A fitted model's guesses for possibly hypothetical materials (not simulated directly)

1. Na2OHF (space group No. 11), (10-2) surface, from the bulk band edges: ML-r2SCAN meta-GGA ionisation energy 5.13 eV
2. GaAsO3 (space group R-3), (10-17) surface, from the bulk band edges: ML-HSE06 hybrid DFT ionisation energy 7.24 eV
3. LiIO3 (lithium iodate) (space group No. 33), (010) surface, from the bulk band edges: ML-HSE06 hybrid DFT ionisation energy 8.24 eV
4. Na4CrO2N2 (space group P-1), (11-1) surface, from the bulk band edges: ML-HSE06 hybrid DFT ionisation energy 3.83 eV
5. Ag3TeF7 (space group No. 36), (110) surface, from the bulk band edges: ML-r2SCAN meta-GGA ionisation energy 6.45 eV
6. Na2Sn(OH)6 (disodium tin hexahydroxide) (space group No. 148), (10-11) surface, from the bulk band edges: ML-r2SCAN+rVV10 ionisation energy 6.26 eV
7. Ca2OCl2 (space group No. 15), (20-1) surface, from the bulk band edges: ML-HSE06 hybrid DFT ionisation energy 7.06 eV
8. KGaH4 (potassium tetrahydrogallate) (space group No. 63), (001) surface, from the bulk band edges: ML-HSE06 hybrid DFT ionisation energy 7.15 eV
9. Ca2MgWO6 (space group P21/c), (10-1) surface, from the bulk band edges: ML-HSE06 hybrid DFT ionisation energy 7.95 eV
10. Na3Sb (space group Fm-3m), (111) surface, from the bulk band edges: ML-HSE06 hybrid DFT ionisation energy 2.79 eV
11. Ca3P4O13 (space group C2/c), (10-1) surface, from the bulk band edges: ML-HSE06 hybrid DFT ionisation energy 8.60 eV
12. SnGeS3 (space group No. 14), (110) surface, from the bulk band edges: ML-HSE06 hybrid DFT ionisation energy 5.61 eV
13. Ba2TaMoN5 (space group Cmc21), (010) surface, from the bulk band edges: ML-HSE06 hybrid DFT ionisation energy 5.67 eV
14. X1-yttrium oxyorthosilicate, (10-1) surface, from the bulk band edges: ML-r2SCAN meta-GGA ionisation energy 6.91 eV
15. RuSc2TeO8 (space group Cmmm), (112) surface, from the bulk band edges: ML-r2SCAN+U ionisation energy 6.17 eV
16. C7H4O3S (space group P21), (100) surface, from the bulk band edges: ML-HSE06 hybrid DFT ionisation energy 6.03 eV
17. SrCl2 (space group P42/mnm), (110) surface, from the bulk band edges: ML-HSE06 hybrid DFT ionisation energy 8.68 eV
18. C18H20Mg4NiO6 (space group P-1), (-111) surface, from the bulk band edges: ML-HSE06 hybrid DFT ionisation energy 5.88 eV
19. Li2O2 (dilithium peroxide) (space group No. 189), (10-11) surface, from the bulk band edges: ML-HSE06 hybrid DFT ionisation energy 4.78 eV
20. SnBeSb2 (space group No. 122), (101) surface, from the bulk band edges: ML-r2SCAN+rVV10 ionisation energy 4.39 eV
21. ordered In0.5Al0.5P (space group No. 24), (031) surface, from the bulk band edges: ML-HSE06 hybrid DFT ionisation energy 5.84 eV
22. SrPF5 (space group C2/c), (021) surface, from the bulk band edges: ML-r2SCAN+U ionisation energy 7.18 eV
23. AgFeS2 (space group P63/mmc), (11-20) surface, from the bulk band edges: ML-r2SCAN+U ionisation energy 5.86 eV
24. ordered SrSe0.25Te0.75 (space group No. 12), (31-1) surface, from the bulk band edges: ML-r2SCAN+rVV10 ionisation energy 4.65 eV